According to ML-r2SCAN meta-GGA, Ca5Ir3O12 (space group P-62m) has an atomic volume of 12.4 Å3/atom.